Within ML-r2SCAN+rVV10 with HSE06 band edges, the 1T-TaSe2/monolayer PdSe2 junction (remark: this method failed a lab check) is found to have an electron barrier of 1.29 eV.
the Td-WTe2/monolayer PtTe2 junction was studied in ML-r2SCAN+rVV10 with HSE06 band edges (remark: this method failed a lab check), where its electron barrier equals 0.82 eV.
Within ML-r2SCAN+rVV10 with HSE06 band edges, the NbS2/monolayer ZrS3 junction (remark: this method failed a lab check) is found to have an electron barrier of 1.46 eV.
the VSe2/monolayer α-In2Se3 (octahedral In down) junction was studied in ML-r2SCAN+rVV10 with HSE06 band edges (remark: this method failed a lab check), where its electron barrier equals -0.03 eV.
Within ML-r2SCAN+rVV10 with HSE06 band edges, the Cu(110)/monolayer PdSe2 junction (remark: this method failed a lab check) is found to have an electron barrier of 0.87 eV.
Within ML-r2SCAN+rVV10 with HSE06 band edges, the Al(100)/monolayer BiOCl junction (remark: this method failed a lab check) is found to have an electron barrier of -0.20 eV.
the PdTe2/monolayer MoS2 junction was studied in ML-r2SCAN+rVV10 with HSE06 band edges (remark: this method failed a lab check), where its electron barrier equals 0.65 eV.
the HfTe2/monolayer ZrS2 junction was studied in ML-r2SCAN+rVV10 with HSE06 band edges (remark: this method failed a lab check), where its electron barrier equals 0.26 eV.
Within ML-r2SCAN+rVV10 with HSE06 band edges, the Ru(10-11)/monolayer WSi2N4 junction (remark: this method failed a lab check) is found to have an electron barrier of 0.61 eV.
Within ML-r2SCAN+rVV10 with HSE06 band edges, the Nb2CS2/monolayer PdSe2 junction (remark: this method failed a lab check) is found to have an electron barrier of 1.73 eV.
the Rh(100)/monolayer MoSSe (S side down) junction was studied in ML-r2SCAN+rVV10 with HSE06 band edges (remark: this method failed a lab check), where its electron barrier equals 0.75 eV.
Within ML-r2SCAN+rVV10 with HSE06 band edges, the Td-MoTe2/monolayer α-In2Se3 (tetrahedral In down) junction (remark: this method failed a lab check) is found to have an electron barrier of 0.81 eV.
the AuIn2(111)/monolayer TiS3 junction was studied in ML-r2SCAN+rVV10 with HSE06 band edges (remark: this method failed a lab check), where its electron barrier equals 0.17 eV.
Within ML-r2SCAN+rVV10 with HSE06 band edges, the VN(100)/monolayer SnSe junction (remark: this method failed a lab check) is found to have an electron barrier of 0.40 eV.
the Ir(100)/monolayer HfS2 junction was studied in ML-r2SCAN+rVV10 with HSE06 band edges (remark: this method failed a lab check), where its electron barrier equals 0.67 eV.
monolayer ZrNCl on Ag(100) was studied in ML-r2SCAN+rVV10 with HSE06 band edges (remark: this method failed a lab check), where its electron barrier equals 0.11 eV.
the Mo(111)/monolayer ZrS3 junction was studied in ML-r2SCAN+rVV10 with HSE06 band edges (remark: this method failed a lab check), where its electron barrier equals 0.03 eV.
Within ML-r2SCAN+rVV10 with HSE06 band edges, monolayer GaSe on Ta2Se (remark: this method failed a lab check) is found to have an electron barrier of 0.50 eV.
Within ML-r2SCAN+rVV10 with HSE06 band edges, the TiC(100)/monolayer SnSe junction (remark: this method failed a lab check) is found to have an electron barrier of 1.07 eV.
monolayer PtSe2 on Ru(0001) was studied in ML-r2SCAN+rVV10 with HSE06 band edges (remark: this method failed a lab check), where its electron barrier equals 1.13 eV.
Within ML-r2SCAN+rVV10 with HSE06 band edges, the TaN(100)/monolayer PdSe2 junction (remark: this method failed a lab check) is found to have an electron barrier of 0.98 eV.
the HfTe2/monolayer GeS junction was studied in ML-r2SCAN+rVV10 with HSE06 band edges (remark: this method failed a lab check), where its electron barrier equals 1.72 eV.
the Mg(0001)/monolayer HfSe2 junction was studied in ML-r2SCAN+rVV10 with HSE06 band edges (remark: this method failed a lab check), where its electron barrier equals 0.19 eV.
the In(101)/monolayer WSSe (Se side down) junction was studied in ML-r2SCAN+rVV10 with HSE06 band edges (remark: this method failed a lab check), where its electron barrier equals 0.70 eV.